Predictions of a model fitted to DFT.

- Pm-3m TlBr(110) on Fddd BaAu2P4(111): ML-r²SCAN+rVV10 with HSE06 band edges E$_v$(TlBr) - E$_v$(BaAu$_2$P$_4$) -1.5 eV
- ZrOS (100) (P2$_1$3) with a SiSe$_2$ (110) (Ibam) overlayer, coincidence cell 2: ML-r²SCAN+rVV10 with HSE06 band edges E$_v$(SiSe$_2$) - E$_v$(ZrOS) -0.7 eV
- AlGa$_3$N$_4$ (010) (Cm) [wurtzite (11-20)] with a CaI$_2$ (0001) (P$\bar{3}$m1) overlayer: ML-r²SCAN+rVV10 with HSE06 band edges E$_v$(CaI$_2$) - E$_v$(AlGa$_3$N$_4$) -0.6 eV
- InGaAs$_2$ (100) (P$\bar{4}$m2) [zincblende (110)] with a Rb$_2$HgO$_2$ (110) (I4/mmm) overlayer, coincidence cell 3: ML-r²SCAN+rVV10 with HSE06 band edges E$_v$(Rb$_2$HgO$_2$) - E$_v$(InGaAs$_2$) -2.2 eV
- SrBi$_2$Ta$_2$O$_9$ (100) (Cmc2$_1$) with a SrF$_2$ (111) (Fm$\bar{3}$m) overlayer: ML-r²SCAN+rVV10 with HSE06 band edges E$_v$(SrF$_2$) - E$_v$(SrBi$_2$Ta$_2$O$_9$) -2.1 eV
- Cmc21 Ca3Ti2O7(100) on P-62m CaP(10-10): ML-r²SCAN+rVV10 with HSE06 band edges E$_v$(Ca$_3$Ti$_2$O$_7$) - E$_v$(CaP) -3.4 eV
- Ga$_2$AsP (001) (P$\bar{4}$m2) [zincblende (100)] with a RbCl (100) (Fm$\bar{3}$m) overlayer: ML-r²SCAN+rVV10 with HSE06 band edges E$_v$(RbCl) - E$_v$(Ga$_2$AsP) -3.5 eV
- AgIn$_5$Se$_8$ (001) (P$\bar{4}$2m) with a CdS (110) (F$\bar{4}$3m) overlayer: ML-r²SCAN+rVV10 with HSE06 band edges E$_v$(CdS) - E$_v$(AgIn$_5$Se$_8$) -0.5 eV
- Ga$_2$O$_3$ (0001) (R$\bar{3}$c) with a Mg$_4$Nb$_2$O$_9$ (0001) (P$\bar{3}$c1) overlayer: ML-r²SCAN+rVV10 with HSE06 band edges E$_v$(Mg$_4$Nb$_2$O$_9$) - E$_v$(Ga$_2$O$_3$) -0.5 eV
- Pnma CaZrO3(001) on Pnma GeSe(100): ML-r²SCAN+rVV10 with HSE06 band edges E$_v$(CaZrO$_3$) - E$_v$(GeSe) -3.1 eV
- Ba$_2$NF (10$\bar{1}$4) (R$\bar{3}$m) with a MgBr$_2$ (0001) (P$\bar{3}$m1) overlayer: ML-r²SCAN+rVV10 with HSE06 band edges E$_v$(MgBr$_2$) - E$_v$(Ba$_2$NF) -4.7 eV
- InP (110) (F$\bar{4}$3m) with a Zn$_2$SnO$_4$ (001) (Imma) [spinel (100)] overlayer, coincidence cell 2: ML-r²SCAN+rVV10 with HSE06 band edges E$_v$(Zn$_2$SnO$_4$) - E$_v$(InP) -1.7 eV
- orthorhombic Ag2BaSnSe4(001)/cubic LiF(100) heterojunction, fit 2: ML-r²SCAN+rVV10 with HSE06 band edges E$_v$(Ag$_2$BaSnSe$_4$) - E$_v$(LiF) 4.8 eV
- InP (111)A (F$\bar{4}$3m) with a Ta$_2$O$_5$ (100) (C2/c) overlayer, coincidence cell 2: ML-r²SCAN+rVV10 with HSE06 band edges E$_v$(Ta$_2$O$_5$) - E$_v$(InP) -3.4 eV
- SrTiO$_3$ (100) (Pm$\bar{3}$m) with a FeP$_2$ (101) (Pnnm) overlayer: ML-r²SCAN+rVV10 with HSE06 band edges E$_v$(FeP$_2$) - E$_v$(SrTiO$_3$) 2.1 eV
- Pnma Ca2SiO4(110) on Pnma GeSe(100): ML-r²SCAN+rVV10 with HSE06 band edges E$_v$(Ca$_2$SiO$_4$) - E$_v$(GeSe) -2.9 eV